ML-r2SCAN+rVV10 with HSE06 band edges gives Hf(0001) on CaZrO3(001) (orthorhombic perovskite structure) an electron barrier of 0.86 eV.